However they are worded, all statements below give machine-learned estimates of the named method's results, not calculations or measurements. Some random noise has been added.

Here the work of separation (relaxed separated slabs minus the joined interface, per unit area, with the impurity on its preferred side) for TiN (001) deposited over manganese at a coverage of 0.19 ML on ε-TaN-type TaN (11-20) (remark: not checked against measurements) is given by ML-r2SCAN as about 1.7 J m-2.
Going by ML-HSE06, the binding energy (positive if they attract) (between neutral defects) for a Mn_i-Na_Ge pair in diamond-cubic germanium (Fd-3m, cubic) should be about 2.3 eV.
The ML-r2SCAN+rVV10 number for the relaxed work of separation (impurity left on the energetically preferred surface) of CoAl (110) on baddeleyite-type ZrO2 (-111) with 1/4 ML of carbon between them (remark: this method failed a lab check: a work of adhesion's change between two substrates) is 0.8 J m-2.
Next is a vacant site bordered by one Al in substitutional positions in diamond cubic Si (Fd-3m) with the chlorine interstitial attached, where ML-HSE06 puts the sequential binding energy (energy with which the preformed neutral cluster holds one further neutral interstitial) at 3.9 eV.
Checked the ML-HSE06 complex binding energy for neutral defects (energy cost of separating the pair) for a niobium atom occupying an aluminum lattice site complexed with interstitial sulfur in rhombohedral perovskite AlLaO3 and got 4.6 eV.
Note on the complex formed by a F interstitial defect and a substitutional Au impurity at the Ti site (F_i–Au_Ti) in rutile (O2Ti): binding energy (neutral pair from neutral constituents, isolated defects minus complex) with ML-HSE06 is 0.5 eV.
The interface segregation energy (lowest-energy interface site minus semiconductor bulk site) obtained with ML-r2SCAN for the Sb_Ge substitutional defect at the interface of Ge (111) with an overlayer of Ir2Si (remark: an idealized interface) is -1.6 eV.
The ML-r2SCAN value of the segregation energy (energy change on moving the dopant from inside the semiconductor to its most stable interface site) for indium at a site normally held by Si at the buried interface of Pd-covered SiGe (110) (remark: an idealized interface) is about -1.2 eV.
ML-HSE06 Eb (neutral defects, positive if bound) for In on Zr's site next to interstitial Ni in monoclinic ZrO2 (P21/c): 4.8 eV.
With the ML-HSE06 functional, the E_bind (neutral pair from neutral constituents, isolated defects minus complex) for a pair made of a La-for-In substitution and Fe at an interstitial site in CuAu-type InGaAs2 (ordered alloy phase) works out to about 0.7 eV.
Turning to TiN (001)/Pd2Si (11-21) with 0.12 ML of nitrogen between film and substrate (remark: this method has passed no lab check, and failed one on pairs that react), the ML-r2SCAN+rVV10 interfacial work of separation amounts to 1.9 J m-2.
Question: For Ru (0001)/ε-TaN-type TaN (11-20) with nitrogen at an areal density of 7.7 nm^-2 between film and substrate (remark: this method has passed no lab check, and failed one on pairs that react), what is the work of separation (relaxed, with the impurity staying on whichever surface gives the lower energy) in ML-r2SCAN+rVV10? Answer: about 0.8 J m-2.
The ML-r2SCAN+rVV10 number for the relaxed separation energy per unit area of Cu (111) in contact with B-terminated ZrB2 (0001) across an interface containing 6.6 atoms/nm² of boron (remark: this method has passed no lab check, and failed one on pairs that react) is 3.41 J m-2.
In ML-HSE06, the total complex binding energy (summed formation energies of the neutral constituents minus that of the neutral cluster) associated with the Al2Si2V cluster in germanium is 1.21 eV.
